Properties predicted by machine learning (not first-principles results).

(210) Sc₃NbC₃ surface [Pm3̄m, #221]; ML-RPBE; energy of adsorption of CO (GGA-RPBE) -2.5 eV
Mn₂Fe₃Ge₄ [Fddd, #70]; ML-r²SCAN; formation energy from the elements 0.0 eV atom⁻¹